Calculated results with some random noise added

When a Ca_Zr-La_Zr pair in monoclinic ZrO2 (P2_1/c) is calculated with approximate HSE06 (remark: the host may rearrange around Ca_Zr–La_Zr(-1)), the (−/3−) transition level above the valence band is 1.95 eV.

We ran approximate HSE06 on a Ta_Hf-Zr_Hf pair in ferroelectric orthorhombic HfO2 (remark: some electrons of Ta_Hf–Zr_Hf(-4) may be the host's own; some electrons of Ta_Hf–Zr_Hf(-5) may be the host's own; Ta_Hf–Zr_Hf(-5) may not be converged) and found that its (4−/5−) transition level above the valence band is 5.68 eV.

When a B_C-H_i pair in beta-SiC is calculated with approximate HSE06, the (+/0) donor level above the valence band is 0.04 eV.

When a Mg_Hf-Sr_Hf pair in ordered Hf0.5Zr0.5O2 (Pc) (ordered alloy) is calculated with approximate HSE06 (remark: the host may rearrange around Mg_Hf–Sr_Hf(-2)), the (0/2−) transition level above the valence band is 1.28 eV.

We ran approximate HSE06 on a Hf_Al-V_Al pair in theta-Al2O3 (C2/m) and found that its (0/−) acceptor level above the valence band is 1.38 eV.

When a Ge_Si-Cu_i pair in quartz (SiO2) (P3_221) is calculated with approximate HSE06 (remark: the host may rearrange around Ge_Si–Cu_i(-1)), the (+/−) transition level above the valence band is 4.63 eV.

When a Ca_Ga-V_Ga pair in beta-Ga2O3 (C2/m) is calculated with approximate HSE06 (remark: Ca_Ga–v_Ga(+3) can rearrange into a lower defect; the host may rearrange around Ca_Ga–v_Ga(+3); Ca_Ga–v_Ga(0) can rearrange into a lower defect; Ca_Ga–v_Ga can rearrange into a lower defect), the (3+/0) transition level above the valence band is 0.41 eV.

When N on O's site next to Si on Al's site in rhombohedral LaAlO3 (R-3c) is calculated with approximate HSE06, the (4+/+) transition level above the valence band is 1.27 eV.

When Ga on As's site next to In on Ga's site in zinc-blende GaAs (F-43m) is calculated with approximate HSE06, the (−/2−) double acceptor level above the valence band is 1.07 eV.